{"compound": "SrAs₂O₆", "space_group": "P2₁/c", "system": "(011) facet, from the bulk band edges", "method": "ML-HSE", "ionization potential [eV]": 8.61}
{"compound": "Ca₁₀As₂S₇", "space_group": "C2/m", "system": "(010) facet, from the bulk band edges", "method": "ML-r²SCAN+rVV10", "ionization potential [eV]": 3.52}
{"compound": "ordered Cd₀.₅Hg₀.₅Se₀.₅S₀.₅", "space_group": "Fdd2", "system": "(311) facet, from the bulk band edges", "method": "ML-HSE", "ionization potential [eV]": 6.11}
{"compound": "Na₂Li₂Al₆GeTe₉", "space_group": "Cc", "system": "(010) facet, from the bulk band edges", "method": "ML-r²SCAN", "ionization potential [eV]": 5.22}
{"compound": "double perovskite Ca₂CoWO₆", "system": "(001) facet, from the bulk band edges", "method": "ML-HSE", "ionization potential [eV]": 4.54}
{"compound": "Mg₃Ga₂P₄", "space_group": "I4̄2m", "system": "(001) facet, from the bulk band edges", "method": "ML-HSE", "ionization potential [eV]": 4.98}
{"compound": "Zn₅P₈SN₁₂O₄", "space_group": "P2₁/c", "system": "(110) facet, from the bulk band edges", "method": "ML-HSE", "ionization potential [eV]": 7.22}
{"compound": "MgAl8CdP8S2", "space_group": "P-3c1", "system": "(10-11) surface, from the bulk band edges", "method": "ML-r²SCAN+rVV10", "ionization potential [eV]": 5.71}
{"compound": "Mn₃Sb₄(Sr₂H₄)₂(OH)₂S₈", "space_group": "P1̄", "system": "(100) facet, from the bulk band edges", "method": "ML-r²SCAN+rVV10", "ionization potential [eV]": 4.37}
{"compound": "Br3AlO6", "space_group": "P-1", "system": "(010) surface, from the bulk band edges", "method": "ML-HSE", "ionization potential [eV]": 7.67}
{"compound": "YAgO₃", "space_group": "Pnma", "system": "(103) facet, from the bulk band edges", "method": "ML-r²SCAN", "ionization potential [eV]": 6.33}
{"compound": "MnInF3", "space_group": "Pm-3m", "system": "(210) surface, from the bulk band edges", "method": "ML-HSE", "ionization potential [eV]": 5.78}
{"compound": "CsLaS2", "space_group": "P21/c", "system": "(010) surface, from the bulk band edges", "method": "ML-r²SCAN+rVV10", "ionization potential [eV]": 4.26}
{"compound": "SrO", "space_group": "P6₃/mmc", "system": "(101̄0) facet, from the bulk band edges", "method": "ML-HSE", "ionization potential [eV]": 4.03}
{"compound": "BaPdTeO₆", "space_group": "P312", "system": "(101̄1) facet, from the bulk band edges", "method": "ML-HSE", "ionization potential [eV]": 7.46}
{"compound": "ordered Hg₀.₅Zn₀.₅Te₀.₅S₀.₅", "space_group": "R3m", "system": "(101̄7) facet, from the bulk band edges", "method": "ML-HSE", "ionization potential [eV]": 5.35}
{"compound": "Sr₃InP₃", "space_group": "Cmce", "system": "(111) facet, from the bulk band edges", "method": "ML-HSE", "ionization potential [eV]": 3.33}
{"compound": "AlNb₃O₉", "space_group": "P2₁/m", "system": "(101̄) facet, from the bulk band edges", "method": "ML-HSE", "ionization potential [eV]": 8.39}
{"compound": "K₂PoCl₆", "space_group": "C2/m", "system": "(111̄) facet, from the bulk band edges", "method": "ML-r²SCAN+rVV10", "ionization potential [eV]": 6.95}
{"compound": "NaBeAs", "space_group": "P4/nmm", "system": "(100) facet, from the bulk band edges", "method": "ML-r²SCAN", "ionization potential [eV]": 4.02}
{"compound": "Gd₂W₃O₁₂", "space_group": "Pbcn", "system": "(010) facet, from the bulk band edges", "method": "ML-r²SCAN", "ionization potential [eV]": 9.03}
{"compound": "K₂UTeWO₁₀", "space_group": "Pmmm", "system": "(010) facet, from the bulk band edges", "method": "ML-r²SCAN", "ionization potential [eV]": 5.24}
{"compound": "KGdI₄", "space_group": "P1̄", "system": "(011) facet, from the bulk band edges", "method": "ML-HSE", "ionization potential [eV]": 6.81}
{"compound": "Lu₃InSi₄BiAu₃", "space_group": "P2₁/c", "system": "(010) facet, from the bulk band edges", "method": "ML-HSE", "ionization potential [eV]": 4.50}